Estimated by a model fitted to DFT

α-quartz SiO2, substitutional Nb on the Si site in the first coordination shell of interstitial O by ML-estimated HSE06 -> binding energy for Nb_Si(+1) + O_i(-1) → Nb_Si–O_i(0) 2.51 eV
bixbyite In2O3 (Ia-3), defect pair of vanadium at an interstitial site and hydrogen at an interstitial site by ML-HSE06 hybrid DFT -> association energy for (H_i–vanadium_i)^• formed from H_i^• + vanadium_i^• + e⁻ (energy released on pairing) -0.01 eV
rutile TiO2 (P42/mnm), Ba_Ti-Mn_i pair by ML-HSE06 -> complex binding energy, Ba_Ti(-2) + Mn_i(0) → Ba_Ti–Mn_i(-2) 0.12 eV
HfZrO4 (Pc), Cu in place of one Hf atom paired with La on the Zr site, an ordered alloy by ML-predicted HSE06 -> pair binding energy at total charge -2 0.61 eV
monoclinic HfO2 (P21/c), one Al atom in place of a host Hf atom in the first coordination shell of a single Hf interstitial by ML-predicted HSE06 -> binding energy of the pair in charge state -1 1.1 eV
diamond-cubic Ge, Sb occupying one Ge site as a nearest neighbour of a single B atom replacing Ge by estimated HSE06 -> binding energy (positive if they attract) (B_Ge(-1) + Sb_Ge(+1) → B_Ge–Sb_Ge(0)) 0.34 eV
MgO (Fm-3m), substitutional Br on the O sublattice next to a N interstitial by ML-HSE06 -> binding energy (positive if they attract) (between neutral defects) 3.93 eV
silicon, Pt on Si's site next to Re on Si's site by estimated HSE06 -> fixed-charge binding energy for Pt_Si(0) + Re_Si(+1) → Pt_Si–Re_Si(+1) 1.28 eV
cubic diamond (C), defect pair of a carbon interstitial and vanadium at an interstitial site by ML-HSE06 -> binding energy (positive if they attract) (C_i(-1) + vanadium_i(0) → C_i–vanadium_i(-1)) 5.56 eV
wurtzite AlN (P63mc), complex of Li substituting for Al and Mo on the Al site by ML-estimated HSE06 -> energy gain upon Li_Al(-2) + Mo_Al(0) → Li_Al–Mo_Al(-2) 0.28 eV
β-Si3N4 (P63/m), Mn_Si-Cr_i pair by ML-estimated HSE06 -> binding energy (positive if they attract) (Mn_Si(-2) + Cr_i(+1) → Mn_Si–Cr_i(-1)) 2.57 eV
zinc-blende GaAs, nearest-neighbor pair of an extra, interstitial chromium atom and arsenic in place of one gallium atom by ML-HSE06 -> binding energy with the Fermi level at mid-gap 0.64 eV
β-Ga2O3 (C2/m), B on Ga's site next to Sc on Ga's site by ML-predicted HSE06 -> binding energy of the 0 complex 0.18 eV
orthorhombic Si2N2O, Cd_Si substitution next to a N vacancy by ML-HSE06 -> binding energy (positive if they attract) (Cd_Si(0) + v_N(+1) → Cd_Si–v_N(+1)) 3.22 eV
α-Al2O3, C_O-Li_Al complex by surrogate HSE06 -> binding energy for C_O(+4) + Li_Al(-1) → C_O–Li_Al(+3) 5.06 eV
CuAu-I ordered InGaAs2 (P-4m2), first-neighbour pair formed by Ag on the Ga sublattice and Ca occupying one Ga site, an ordered alloy by ML-HSE06 -> energy lowering upon pairing, Ag_Ga(-1) + Ca_Ga(-1) → Ag_Ga–Ca_Ga(-2) -0.21 eV
alpha-quartz GeO2 (P3121), nearest-neighbor pair of interstitial Be and substitutional P on the Ge sublattice by ML-estimated HSE06 -> binding energy (positive if they attract) (P_Ge(+1) + Be_i(+2) → P_Ge–Be_i(+3)) -1.21 eV
zinc-blende GaP (F-43m), substitutional O on the P sublattice next to Ta substituting for Ga by ML-predicted HSE06 -> pair binding energy for a Fermi level at the valence band's top -0.63 eV
BN (F-43m), Ga on N's site next to P on N's site by ML-predicted HSE06 -> binding energy of the complex formed via Ga_N(+2) + P_N(+1) → Ga_N–P_N(+3) 0.5 eV
rhombohedral LaAlO3 (R-3c), substitutional molybdenum on the lanthanum sublattice next to a Co_i interstitial by surrogate HSE06 -> energy gain upon Mo_La(-2) + Co_i(-1) → Mo_La–Co_i(-3) 1.85 eV
alpha-GaN, one Se atom in place of a host N atom paired with Li substituting for Ga at nearest-neighbour distance by estimated HSE06 -> binding energy (positive if they attract) (Li_Ga(-1) + Se_N(+1) → Li_Ga–Se_N(0)) 1.43 eV
A-type La2O3, first-neighbour pair formed by substitutional F on the O site and substitutional Cl on the O site by ML-HSE06 -> energy lowering upon pairing, Cl_O(0) + F_O(-1) → Cl_O–F_O(-1) 0.35 eV
SiGe, ordered as zinc blende (the real alloy is random), Pt_Si-F_i pair by estimated HSE06 -> binding energy (attraction positive) for Pt_Si(-1) + F_i(-1) → Pt_Si–F_i(-2) 0.14 eV
rutile SnO2, As on Sn's site next to interstitial F by ML-estimated HSE06 -> binding energy of the 0 complex 0.59 eV